{"formula": "orthorhombic HfRbF₅", "sg": "#64", "case": "Ba at the Rb position (Ba_Rb)", "xc": "ML-HSE06", "remark": "further charges may be stable", "(1+/0) thermodynamic transition level above the valence band edge [eV]": 8.0}